Surrogate-model predictions

Compound & Space group & Case & Theory & Result \\
\hline
HfO2 & Pca21 & C_O-Sn_Hf complex & estimated HSE06 & reaction energy gain for C_O(+4) + Sn_Hf(0) → C_O–Sn_Hf(+4) 1.02 eV \\
4H-SiC & - & interstitial Cl atom as a nearest neighbour of the S_C substitutional defect & ML-predicted HSE06 & energy gain upon S_C(+2) + Cl_i(-1) → S_C–Cl_i(+1) 1.12 eV \\